Machine-learning estimates, not calculations

ML-predicted r2SCAN+rVV10 gives I4/mcm V5Si3(110) on Fd-3m Si(110) (remark: this method failed a lab check: work of separation) an interfacial work of separation of 3.62 J/m^2.